According to ML-r2SCAN+rVV10, a cubic TiN(100)/cubic ErAs(100) junction (remark: this method failed a lab check) has an ideal work of separation of 0.94 J m⁻².

At the ML-r2SCAN+rVV10 level, a monoclinic InNbO₄(010)/tetragonal Ca₄Bi₂O(001) junction (remark: this method failed a lab check) shows an ideal work of separation of 1.19 J m⁻².